Surrogate-model predictions

ML-r2SCAN+rVV10 predicts that orthorhombic dicalcium silicate (100) deposited on tetragonal cadmium tin arsenide (110) has a work of separation of 0.5 J/m². ML-r2SCAN+rVV10 predicts that tetragonal zinc germanium phosphide (100) deposited on rock-salt potassium fluoride (100) has a work of separation of 0.2 J/m². ML-r2SCAN+rVV10 predicts that Pnnm CrB4(101) on Pm-3m LuPd(100) has a work of separation of 3.6 J/m². ML-r2SCAN+rVV10 gives I41/amd Sn(101) on P42/mnm TiO2(110) (remark: this method failed a lab check: work of separation) a work of separation of 0.7 J/m². ML-r2SCAN+rVV10 predicts that spinel magnesium scandium sulfide (110) deposited on antiperovskite potassium auride oxide (110) has a work of separation of 1.3 J/m². ML-r2SCAN+rVV10 gives fluorite-type nickel disilicide (111) deposited on monoclinic cobalt monogermanide (100) a work of separation of 2.4 J/m². ML-r2SCAN+rVV10 gives rhombohedral RbDyO₂(101̄1) deposited on chalcopyrite CuBS₂(110) a work of separation of 0.7 J/m². ML-r2SCAN+rVV10 gives 4H silicon carbide (0001)A deposited on rhombohedral scandium chloride (0001) a work of separation of 0.3 J/m². ML-r2SCAN+rVV10 predicts that tetragonal titanium diantimonide (101) deposited on hexagonal hafnium(0001) has a work of separation of 3.1 J/m². ML-r2SCAN+rVV10 predicts that P63/mmc Mo2GaC(0001) on Im-3m Cs(111) has a work of separation of 0.8 J/m². ML-r2SCAN+rVV10 gives lead(111) on top of calcium fluoride (110) (fluorite structure) (remark: this method failed a lab check: a work of adhesion's change between two substrates) a work of separation of 0.3 J/m². ML-r2SCAN+rVV10 predicts that cadmium(0001) on top of calcium fluoride (110) (fluorite structure) (remark: this method failed a lab check: a work of adhesion's change between two substrates) has a work of separation of 0.4 J/m². ML-r2SCAN+rVV10 predicts that P63/mmc Ru(10-10) on Pnma BaCu2Se2(100) (remark: this method failed a lab check: work of separation) has a work of separation of 2.9 J/m². ML-r2SCAN+rVV10 predicts that Cmcm VB(010) on Imm2 SrSi6N8(100) (remark: this method failed a lab check: work of separation) has a work of separation of 3.1 J/m². ML-r2SCAN+rVV10 predicts that tetragonal zirconium trialuminide (101) deposited on cuprite cuprous oxide (110) (remark: this method failed a lab check: work of separation) has a work of separation of 2.9 J/m². ML-r2SCAN+rVV10 gives MAX-phase Zr₂InN(101̄0) deposited on fcc nickel(100) a work of separation of 2.6 J/m². ML-r2SCAN+rVV10 predicts that cubic cesium hexachloroplumbate(IV) (111) deposited on rhombohedral bismuth triiodide (0001) has a work of separation of 0.2 J/m². ML-r2SCAN+rVV10 predicts that β-WP₂(010) deposited on cubic TmMg(110) has a work of separation of 3.1 J/m². ML-r2SCAN+rVV10 predicts that P4/mmm CoPt(001) on I4/mcm Ta2B(211) has a work of separation of 5.6 J/m². ML-r2SCAN+rVV10 predicts that tetragonal Hf₃Si₂(110) deposited on orthorhombic magnesium dititanate (001) (remark: this method failed a lab check: work of separation) has a work of separation of 3.1 J/m². ML-r2SCAN+rVV10 predicts that β′-TaRu(101) deposited on trigonal tantalum hemicarbide (011̄1) has a work of separation of 4.3 J/m². ML-r2SCAN+rVV10 gives orthorhombic germanium selenide (100) deposited on rhombohedral RbLaSe₂(101̄4) a work of separation of 0.5 J/m². ML-r2SCAN+rVV10 gives marcasite-type nickel diantimonide (101) deposited on monoclinic CuNbO₃(110) (remark: this method failed a lab check: work of separation) a work of separation of 0.7 J/m². ML-r2SCAN+rVV10 gives tetragonal Nb₄N₅(100) deposited on MAX-phase Ti₂GaN(0001) a work of separation of 4.7 J/m². ML-r2SCAN+rVV10 predicts that rutile iridium oxide (101) deposited on hexagonal cadmium selenide (101̄0) (remark: this method failed a lab check: work of separation) has a work of separation of 0.9 J/m². ML-r2SCAN+rVV10 predicts that tetragonal AlGaAs₂(001) [zincblende (100)] deposited on tetragonal lanthanum copper oxysulfide (102) has a work of separation of 0.9 J/m². ML-r2SCAN+rVV10 gives Pnma Pt2Ge3(100) on Pnma Ca2Si(100) (remark: this method failed a lab check: work of separation) a work of separation of 2.3 J/m². ML-r2SCAN+rVV10 gives Cmcm NbB(111) on Pm-3m ZrRu(100) a work of separation of 5.2 J/m². ML-r2SCAN+rVV10 gives chalcopyrite-type CuPN₂(101) deposited on cubic copper(I) iodide (110) a work of separation of 0.9 J/m². ML-r2SCAN+rVV10 gives tetragonal Nb₅Te₄(110) deposited on orthorhombic Ag₃Sn(001) a work of separation of 0.8 J/m². ML-r2SCAN+rVV10 predicts that trigonal BaMg₂P₂(0001) deposited on cubic rubidium fluoride (100) has a work of separation of 0.7 J/m². ML-r2SCAN+rVV10 gives hexagonal nickel arsenide (101̄0) deposited on hexagonal copper(II) sulfide (0001) a work of separation of 1.1 J/m².